# Approximate values from a learned model for materials that may not exist (not calculations)

ML-DFT-r2SCAN run on NiMo2 in P63/mmc, #194 finished: Drude plasma energy ħΩ_p = 4.42 eV
ML-DFT-r2SCAN run on Y2AlIr4B4 in Fmmm, #69 finished: Drude plasma energy ħΩ_p = 3.12 eV
ML-r2SCAN+rVV10 run on SrLa2ScBi4 in P2/m, #10 finished: Drude plasma energy ħΩ_p = 2.59 eV
ML-DFT-r2SCAN run on Ag4AuSb in Pm, #6 finished: Drude plasma energy ħΩ_p = 5.66 eV
ML-DFT-r2SCAN run on ScRu2B3 in Pmmn, #59 finished: Drude plasma energy ħΩ_p = 2.67 eV
ML-DFT-r2SCAN run on ScPY2In4 in R-3m, #166 finished: Drude plasma energy ħΩ_p = 3.87 eV
ML-DFT-r2SCAN run on Co3Ni6Ir4Pd15Pt2 in Cmm2, #35 finished: Drude plasma energy ħΩ_p = 3.90 eV
ML-DFT-r2SCAN run on CoSn4 in P4/mmm, #123 finished: Drude plasma energy ħΩ_p = 4.43 eV